Approximate values from a learned model for possibly hypothetical materials (not simulated directly)

ML-r²SCAN+rVV10 with HSE06 band edges gives a MgPd(110) contact on AlGaAs$_2$(001) [zincblende (100)] (remark: this method failed a lab check) an electron barrier of 1.02 eV.

ML-r²SCAN+rVV10 with HSE06 band edges predicts that a CrB(010) contact on tetragonal GeO$_2$(110) (remark: this method failed a lab check) has an electron barrier of 0.47 eV.

ML-r²SCAN+rVV10 with HSE06 band edges gives a ScSe(100) contact on NaHF$_2$(01-12) (remark: this method failed a lab check) an electron barrier of 1.21 eV.

ML-r²SCAN+rVV10 with HSE06 band edges predicts that a Sn(101) contact on CdCN$_2$(01-12) (remark: this method failed a lab check) has an electron barrier of 2.11 eV.

ML-r²SCAN+rVV10 with HSE06 band edges predicts that a MoP(10-10) contact on ZnSe(110) (remark: this method failed a lab check) has an electron barrier of 0.90 eV.

ML-r²SCAN+rVV10 with HSE06 band edges predicts that Im-3m Nb(110) on Fm-3m RbF(100) (remark: this method failed a lab check) has an electron barrier of 0.97 eV.

ML-r²SCAN+rVV10 with HSE06 band edges predicts that Im-3m W(110) on I4/mmm Na4OI2(001) (remark: this method failed a lab check) has an electron barrier of 1.39 eV.

ML-r²SCAN+rVV10 with HSE06 band edges predicts that a Sr(10-10) contact on YNiSb(110), coincidence cell 2 (remark: this method failed a lab check) has an electron barrier of 0.22 eV.

ML-r²SCAN+rVV10 with HSE06 band edges gives a PdCu$_3$(100) contact on BeAl$_2$O$_4$(100) (remark: this method failed a lab check) an electron barrier of 5.17 eV.

ML-r²SCAN+rVV10 with HSE06 band edges gives a VH$_2$(111) contact on cubic CdSe(100) (remark: this method failed a lab check) an electron barrier of 0.19 eV.

ML-r²SCAN+rVV10 with HSE06 band edges predicts that Fd-3m NdPt2(100) on Fm-3m SrO(100) (remark: this method failed a lab check; 4f levels left out) has an electron barrier of 1.24 eV.

ML-r²SCAN+rVV10 with HSE06 band edges predicts that a Re(10-11) contact on BiOCl(001) (remark: this method failed a lab check) has an electron barrier of -0.32 eV.